compound, theory, remark, result
Al0.8125Ga0.1875As0.875Sb0.125/In0.1875Ga0.8125As0.8125P0.1875 on GaAs(110), ML-HSE06 + spin-orbit coupling, this method failed a lab check, barrier height for holes going from Al₀.₈₁₂₅Ga₀.₁₈₇₅As₀.₈₇₅Sb₀.₁₂₅ to In₀.₁₈₇₅Ga₀.₈₁₂₅As₀.₈₁₂₅P₀.₁₈₇₅ -0.17 eV
interface of Al₀.₈₇₅Ga₀.₁₂₅As with Si₀.₃₄₃₇₅Ge₀.₆₅₆₂₅ on Ge(110), ML-HSE06 + spin-orbit coupling, this method failed a lab check, barrier height for holes going from Al₀.₈₇₅Ga₀.₁₂₅As to Si₀.₃₄₃₇₅Ge₀.₆₅₆₂₅ -0.91 eV
interface of Al₀.₁₂₅Ga₀.₈₇₅As₀.₇₅Sb₀.₂₅ with GaAs₀.₉₃₇₅P₀.₀₆₂₅ on GaAs(001), ML-HSE06 + spin-orbit coupling, this method failed a lab check, barrier height for holes going from Al₀.₁₂₅Ga₀.₈₇₅As₀.₇₅Sb₀.₂₅ to GaAs₀.₉₃₇₅P₀.₀₆₂₅ 0.35 eV
interface of GaAs₀.₉₃₇₅Sb₀.₀₆₂₅ with GaAs₀.₄₃₇₅P₀.₅₆₂₅ on GaAs(001), ML-HSE06 + spin-orbit coupling, this method failed a lab check, barrier height for holes going from GaAs₀.₉₃₇₅Sb₀.₀₆₂₅ to GaAs₀.₄₃₇₅P₀.₅₆₂₅ 0.27 eV
interface of Si₀.₇₁₈₇₅Ge₀.₂₁₈₇₅Sn₀.₀₆₂₅ with Si₀.₁₅₆₂₅Ge₀.₈₄₃₇₅ on Si₀.₅Ge₀.₅(001), ML-HSE06 + spin-orbit coupling, this method failed a lab check, barrier height for holes going from Si₀.₇₁₈₇₅Ge₀.₂₁₈₇₅Sn₀.₀₆₂₅ to Si₀.₁₅₆₂₅Ge₀.₈₄₃₇₅ -0.42 eV
interface of Si₀.₂₅Ge₀.₇₅ with InP₀.₅Sb₀.₅ on Si(110), ML-HSE06 + spin-orbit coupling, this method failed a lab check, barrier height for holes going from Si₀.₂₅Ge₀.₇₅ to InP₀.₅Sb₀.₅ -0.47 eV
interface of In₀.₀₆₂₅Al₀.₉₃₇₅P with Hg₀.₁₈₇₅Mg₀.₈₁₂₅S on GaAs(001), ML-HSE06 + spin-orbit coupling, this method failed a lab check, barrier height for holes going from In₀.₀₆₂₅Al₀.₉₃₇₅P to Hg₀.₁₈₇₅Mg₀.₈₁₂₅S 1.18 eV
interface of ZnO with In₀.₃₇₅Al₀.₆₂₅N on Al₀.₆₈₇₅Ga₀.₃₁₂₅N(0001), ML-HSE06 + spin-orbit coupling, this method failed a lab check, barrier height for holes going from ZnO to In₀.₃₇₅Al₀.₆₂₅N 0.05 eV
InP0.875Sb0.125/In0.75Ga0.25P on In0.625Ga0.375P(001), ML-HSE06 + spin-orbit coupling, this method failed a lab check, barrier height for holes going from InP₀.₈₇₅Sb₀.₁₂₅ to In₀.₇₅Ga₀.₂₅P 0.51 eV
interface of In₀.₇₅Al₀.₂₅P with AlAs on GaAs(110), ML-HSE06 + spin-orbit coupling, this method failed a lab check, barrier height for holes going from In₀.₇₅Al₀.₂₅P to AlAs 0.07 eV
interface of Al₀.₃₇₅Ga₀.₆₂₅As₀.₂₅Sb₀.₇₅ with In₀.₆₈₇₅Al₀.₃₁₂₅As on In₀.₈₇₅Al₀.₁₂₅As(001), ML-HSE06 + spin-orbit coupling, this method failed a lab check, barrier height for holes going from Al₀.₃₇₅Ga₀.₆₂₅As₀.₂₅Sb₀.₇₅ to In₀.₆₈₇₅Al₀.₃₁₂₅As 0.48 eV
InAs/Al0.6875Ga0.3125As0.3125Sb0.6875 on In0.875Al0.125As(001), ML-HSE06 + spin-orbit coupling, this method failed a lab check, barrier height for holes going from InAs to Al₀.₆₈₇₅Ga₀.₃₁₂₅As₀.₃₁₂₅Sb₀.₆₈₇₅ -0.18 eV